melt-quenched amorphous Si$_{0.54}$Zr$_{0.32}$La$_{0.14}$O$_{1.38}$N$_{0.367}$ by ML-r2SCAN+rVV10 (remark: a learned potential made the glass) => mass density 4.16 g/cm3
ZnY$_{4}$S$_{3}$ in R$\bar{3}$m by ML-DFT-r2SCAN => intrinsic resistivity at 300 K 61 uOhm cm
LiCuBeSnHg4 in I-4 by ML-DFT-HSE06 => estimated bandgap 0.00 eV
C$_{6}$H$_{12}$Cl$_{6}$N$_{8}$O$_{2}$P$_{6}$ in P$\bar{1}$, (001)-oriented surface by ML-DFT-r2SCAN => valence band maximum below the vacuum level 6.67 eV
Sn$_{4}$GaMn$_{2}$Er$_{2}$B in R$\bar{3}$ by ML-DFT-r2SCAN (remark: 4f levels left out) => estimated bandgap 0.00 eV
interface of PbTiO$_{3}$ with Sr$_{x}$Pb$_{1-x}$SnO$_{3}$ (x = 0.5), (001) orientation, at the in-plane lattice constant of NdScO$_{3}$ by an ML model of a dielectric-dependent hybrid+SOC (remark: this method failed a lab check) => valence band offset of PbTiO$_{3}$ with respect to Sr$_{0.5}$Pb$_{0.5}$SnO$_{3}$ 0.62 eV
a-HfSiO$_{4}$ covered by NbNi by ML-DFT-r2SCAN (remark: a learned potential made the glass) => unrelaxed W$_{sep}$ 1.68 J m⁻²
ScBaKB$_{6}$O$_{12}$ in R3 by ML-DFT-r2SCAN => m$_{h}$ 7.3 m_e
melt-quenched amorphous (TiO$_{2}$)$_{0.58}$(GeO$_{2}$)$_{0.42}$ by ML-r2SCAN+rVV10 (remark: a learned potential made the glass) => per-atom formation energy -2.62 eV/atom
melt-quenched amorphous Mg$_{0.53}$Si$_{0.47}$O$_{1.342}$N$_{0.086}$ by ML-DFT-r2SCAN (remark: a learned potential made the glass) => ΔE$_{form}$ -2.81 eV/atom
V$_{2}$Mg$_{2}$O$_{7}$ in Cmcm, (010)-oriented surface by ML-r2SCAN+U+rVV10 => valence band maximum below the vacuum level 8.56 eV
TiAl$_{3}$ contact on Si(111) by ML-r2SCAN with HSE06 band edges (remark: this method failed a lab check) => n-type Schottky barrier height 0.42 eV
InGeTe2 in P21/c, (021) surface by ML-r2SCAN+rVV10 => vacuum work function 4.58 eV
SnHgAg$_{2}$TeS$_{3}$ in Cc by ML-DFT-r2SCAN (remark: without LO-TO splitting) => highest-frequency Γ mode without LO–TO splitting 331 1/cm
Y7ZrW4N16 in R-3m by ML-r2SCAN+rVV10 => E$_{f}$ -1.43 eV/atom
Fe2NiPt3 in P4/mmm by ML-DFT-r2SCAN => plasma energy ħω_p 6.49 eV